Cu3Au(111) deposited on SrMoO4(112) / ML-r2SCAN+rVV10 (remark: this method failed a lab check) / work of separation 0.66 J/m²
Ag17Se79S4 glass (at.%) / ML-r2SCAN with HSE06's shift (remark: a learned potential made the glass; this method failed a lab check) / predicted Tauc gap 0.82 eV
Si0.9Mg0.1O1.16N0.5 on top of GaN / ML-r2SCAN with hybrid band edges (remark: a learned potential made the glass; this method failed a lab check) / electron barrier 3.23 eV
Cs2Ca(GeO3)2 in R-3m / ML-HSE / predicted band gap 5.25 eV
KPbInCl6 in P-31c / ML-r2SCAN+rVV10 / electron effective mass 1.65 electron masses
Ag2CdSnS4 in I-42m, Sb on Sn's site / ML-r2SCAN+rVV10 with HSE06 band edges (remark: further charges may be stable) / transition level above valence band (+1/0) 0.97 eV
RuB2/Si(100) contact, with interfacial Sb / ML-r²SCAN / interface energy 1.26 J/m²
CCo2 in Cmmm / ML-r²SCAN / formation energy 0.26 eV per atom
cubic SrCl2(111)/SiC(110) [F-43m] / ML-r2SCAN+rVV10 (remark: this method failed a lab check) / work of separation 0.70 J/m²
AlGa3N4 in P-43m, interstitial Cu / ML-DD-RSH-CAM (remark: further charges may be stable) / transition level above valence band (+1/0) 4.16 eV
Sc2OSe2 in Pnma / ML-r²SCAN / formation energy -2.51 eV per atom
Ta2Co3Ge in R-3m / ML-r²SCAN / plasma frequency 3.01 eV